# Machine-learning estimates for materials that may not exist (not first-principles results)

- Cd15Hg3TeSe17 (P1), at 300 K: ML-r²SCAN+rVV10 τ_median of heat-conducting phonons 15.9 ps
- Cd₄GeS₆ (Cc), at T = 300 K: ML-DFT (r2SCAN) τ_median of heat-conducting phonons 31.0 ps
- Mg₈Ba₄SbAs₇O₃₂ (P2₁), at T = 300 K: ML-r²SCAN+U τ_median of heat-conducting phonons 8.2 ps
- Na2CdPoS (P3m1), at 300 K: ML-r²SCAN+rVV10 τ_median of heat-conducting phonons 7.5 ps